Output of a DFT surrogate for known or invented materials (not simulated directly)

an ML model of a dielectric-dependent hybrid+SOC gives β-In0.25Ga1.75O3/β-AlIn0.5Ga0.5O3 on β-Al1.25In0.25Ga0.5O3(010) (remark: this method failed a lab check) a hole barrier from the first layer into the second of 0.01 eV.
an ML model of a dielectric-dependent hybrid+SOC predicts that the β-Sc1.25Ga0.75O3–β-Al0.5Ga1.5O3 heterointerface on a (010) β-Ga2O3 substrate (remark: this method failed a lab check) has a hole barrier from the first layer into the second of 0.00 eV.
an ML model of a dielectric-dependent hybrid+SOC predicts that the K0.5Na0.5SbO3–KNbO3 heterointerface on a (001) LaScO3 substrate (remark: this method failed a lab check) has a hole barrier from the first layer into the second of -0.41 eV.
an ML model of a dielectric-dependent hybrid+SOC predicts that the PbSnO3–BaTiO3 heterointerface on a (001) YScO3 substrate (remark: this method failed a lab check) has a hole barrier from the first layer into the second of 0.27 eV.
an ML model of a dielectric-dependent hybrid+SOC predicts that the La0.5Bi0.5Sc0.5In0.5O3–Sr0.5Pb0.5HfO3 heterointerface on a (001) Ba0.5Ca0.5Hf0.25Sn0.75O3 substrate (remark: this method failed a lab check) has a hole barrier from the first layer into the second of -0.07 eV.
an ML model of a dielectric-dependent hybrid+SOC predicts that the β-In0.25Ga1.75O3–β-Al1.25In0.25Ga0.5O3 heterointerface on a (001) β-AlGaO3 substrate (remark: this method failed a lab check) has a hole barrier from the first layer into the second of 0.25 eV.
an ML model of a dielectric-dependent hybrid+SOC gives β-Ga2O3/β-Al1.5In0.5O3 on β-Al1.25In0.25Ga0.5O3(−201) (remark: this method failed a lab check) a hole barrier from the first layer into the second of 0.00 eV.
an ML model of a dielectric-dependent hybrid+SOC gives LaAl0.25In0.75O3/KNbO3 on PbHfO3(001) (remark: this method failed a lab check) a hole barrier from the first layer into the second of -0.19 eV.
an ML model of a dielectric-dependent hybrid+SOC predicts that the KTa0.75Nb0.25O3–Sr0.5Pb0.5TiO3 heterointerface on a (001) GdScO3 substrate (remark: this method failed a lab check) has a hole barrier from the first layer into the second of -1.06 eV.
an ML model of a dielectric-dependent hybrid+SOC gives the β-Al1.25In0.25Ga0.5O3–β-AlIn0.25Ga0.75O3 heterointerface on a (010) β-Ga2O3 substrate (remark: this method failed a lab check) a hole barrier from the first layer into the second of -0.06 eV.
an ML model of a dielectric-dependent hybrid+SOC predicts that the β-In2O3–β-Al1.25Ga0.75O3 heterointerface on a (−201) β-AlIn0.5Ga0.5O3 substrate (remark: this method failed a lab check) has a hole barrier from the first layer into the second of 0.83 eV.
an ML model of a dielectric-dependent hybrid+SOC gives the LaAl0.75Sc0.25O3–LaAl0.25Sc0.75O3 heterointerface on a (001) La0.5Bi0.5InO3 substrate (remark: this method failed a lab check) a hole barrier from the first layer into the second of 0.05 eV.
an ML model of a dielectric-dependent hybrid+SOC predicts that the Ca0.5Pb0.5HfO3–SrZrO3 heterointerface on a (001) BiInO3 substrate (remark: this method failed a lab check) has a hole barrier from the first layer into the second of 1.41 eV.
an ML model of a dielectric-dependent hybrid+SOC gives the Ba0.5Ca0.5GeO3–Sr0.5Pb0.5ZrO3 heterointerface on a (001) Ca0.5Pb0.5Sn0.5Ti0.5O3 substrate (remark: this method failed a lab check) a hole barrier from the first layer into the second of -1.07 eV.
an ML model of a dielectric-dependent hybrid+SOC predicts that the SrGeO3–CaZr0.5Ge0.5O3 heterointerface on a (001) SrTiO3 substrate (remark: this method failed a lab check) has a hole barrier from the first layer into the second of 0.48 eV.
an ML model of a dielectric-dependent hybrid+SOC predicts that the β-In0.25Ga1.75O3–β-Al1.25In0.25Ga0.5O3 heterointerface on a (−201) β-Al0.25Ga1.75O3 substrate (remark: this method failed a lab check) has a hole barrier from the first layer into the second of 0.28 eV.
an ML model of a dielectric-dependent hybrid+SOC predicts that the BiScO3–SrSnO3 heterointerface on a (001) PrScO3 substrate (remark: this method failed a lab check) has a hole barrier from the first layer into the second of 1.41 eV.
an ML model of a dielectric-dependent hybrid+SOC gives the β-Al0.75In0.25GaO3–β-AlGaO3 heterointerface on a (001) β-Al0.75Ga1.25O3 substrate (remark: this method failed a lab check) a hole barrier from the first layer into the second of 0.13 eV.
an ML model of a dielectric-dependent hybrid+SOC predicts that β-Al0.25Ga1.75O3/β-Al1.25In0.25Ga0.5O3 on β-In0.5Ga1.5O3(−201) (remark: this method failed a lab check) has a hole barrier from the first layer into the second of 0.19 eV.
an ML model of a dielectric-dependent hybrid+SOC gives the β-In0.5Ga1.5O3–β-In0.25Ga1.75O3 heterointerface on a (−201) β-Al0.5Ga1.5O3 substrate (remark: this method failed a lab check) a hole barrier from the first layer into the second of 0.19 eV.
an ML model of a dielectric-dependent hybrid+SOC gives the Sr0.5Ca0.5SnO3–BaSnO3 heterointerface on a (001) NdScO3 substrate (remark: this method failed a lab check) a hole barrier from the first layer into the second of -0.09 eV.
an ML model of a dielectric-dependent hybrid+SOC predicts that K0.5Ag0.5SbO3/KNbO3 on KNb0.25Sb0.75O3(001) (remark: this method failed a lab check) has a hole barrier from the first layer into the second of 0.43 eV.
an ML model of a dielectric-dependent hybrid+SOC predicts that the LaInO3–KNbO3 heterointerface on a (001) YInO3 substrate (remark: this method failed a lab check) has a hole barrier from the first layer into the second of 0.00 eV.
an ML model of a dielectric-dependent hybrid+SOC gives β-In0.25Ga1.75O3/β-Al0.5In0.5GaO3 on β-Ga2O3(−201) (remark: this method failed a lab check) a hole barrier from the first layer into the second of -0.27 eV.
an ML model of a dielectric-dependent hybrid+SOC predicts that the LaGa0.25Sc0.75O3–LaYO3 heterointerface on a (001) SrTiO3 substrate (remark: this method failed a lab check) has a hole barrier from the first layer into the second of 0.03 eV.
an ML model of a dielectric-dependent hybrid+SOC predicts that the β-Al0.5Ga1.5O3–β-Al1.5In0.5O3 heterointerface on a (−201) β-Al0.5Ga1.5O3 substrate (remark: this method failed a lab check) has a hole barrier from the first layer into the second of -0.02 eV.
an ML model of a dielectric-dependent hybrid+SOC gives the β-Al0.75Ga1.25O3–β-Al1.25Ga0.75O3 heterointerface on a (010) β-Ga2O3 substrate (remark: this method failed a lab check) a hole barrier from the first layer into the second of 0.08 eV.
an ML model of a dielectric-dependent hybrid+SOC gives the β-Al1.5Ga0.5O3–β-Al0.75Ga1.25O3 heterointerface on a (010) β-Ga2O3 substrate (remark: this method failed a lab check) a hole barrier from the first layer into the second of -0.15 eV.
an ML model of a dielectric-dependent hybrid+SOC gives the Ba0.5Pb0.5TiO3–KTaO3 heterointerface on a (001) GdScO3 substrate (remark: this method failed a lab check) a hole barrier from the first layer into the second of 0.96 eV.
an ML model of a dielectric-dependent hybrid+SOC predicts that the β-Al0.25In0.25Ga1.5O3–β-Al0.5Ga1.5O3 heterointerface on a (−201) β-Al0.75Ga1.25O3 substrate (remark: this method failed a lab check) has a hole barrier from the first layer into the second of 0.21 eV.
an ML model of a dielectric-dependent hybrid+SOC predicts that BiGaO3/La0.5Bi0.5ScO3 on SrTiO3(001) (remark: this method failed a lab check) has a hole barrier from the first layer into the second of 0.06 eV.
an ML model of a dielectric-dependent hybrid+SOC gives the SrSnO3–La0.5Bi0.5Al0.25Sc0.75O3 heterointerface on a (001) BiAl0.25Sc0.75O3 substrate (remark: this method failed a lab check) a hole barrier from the first layer into the second of -1.55 eV.